Surrogate-model predictions

Within estimated HSE06, the nearest-neighbour pair of a single As atom replacing O and the W_Hf substitutional defect in baddeleyite-type HfO2 (remark: shallow levels aren't counted) is found to have a distance of the +7/+5 level below the conduction band of 4.38 eV.